Estimated by a model fitted to DFT

formula	space group	case	theory	remark	result
diamond cubic Si	Fd-3m	Ga on Si's site next to Pd on Si's site	estimated HSE06	shallow levels aren't counted	location of ε(+1/0) above the valence band edge 0.45 eV
rutile GeO2	P42/mnm	one Al atom in place of a host Ge atom immediately neighbouring one Zn atom in place of a host Ge atom	ML-HSE06	-	complex binding energy, Al_Ge(-1) + Zn_Ge(0) → Al_Ge–Zn_Ge(-1) 0.35 eV
hexagonal La2O3	P-3m1	Cd on La's site next to interstitial O	estimated HSE06	-	binding energy (positive if they attract) (between neutral defects) 0.52 eV
3C-SiC	F-43m	nearest-neighbor pair of a Fe_C substitution and B replacing a C atom	estimated HSE06	shallow levels aren't counted	position of the +2/+1 level above the VBM 0.2 eV
baddeleyite-type HfO2	-	N on O's site next to Na on Hf's site	estimated HSE06	-	binding energy for E_F pinned at the host's own trapped hole's level 2.19 eV
AlN	P63mc	interstitial Pt, q = +2, wurtzite	surrogate HSE06	-	energy barrier for diffusion (excluding formation) 1.74 eV
β-Ga2O3	-	Nb_Ga substitution paired with an extra, interstitial Ga atom	estimated HSE06	shallow levels aren't counted	energy of the +5/+3 transition below the conduction band bottom 2.16 eV
C-type Y2O3	-	complex of Se substituting for O and a Be_i interstitial	ML-predicted HSE06	shallow levels aren't counted	+2/0 charge-state transition energy above the VBM 4.29 eV
rutile SnO2	-	Mg at a site normally held by Sn and Ge occupying one Sn site side by side	estimated HSE06	-	fixed-charge binding energy for Ge_Sn(0) + Mg_Sn(+1) → Ge_Sn–Mg_Sn(+1) 0.54 eV
ZrO2	-	interstitial Y with charge +3, tetragonal	ML-estimated r2SCAN	-	rate-limiting migration barrier 2.45 eV
alpha-quartz SiO2	P3221	K atom at an interstitial site next to a K atom at an interstitial site	surrogate HSE06	-	pair binding energy for a Fermi level at the conduction band's bottom -0.3 eV
zircon-type HfSiO4	-	substitutional Ge on the Si site next to the Zr-on-Si substitution	surrogate HSE06	shallow levels aren't counted	distance of the 0/-2 level below the conduction band 1.51 eV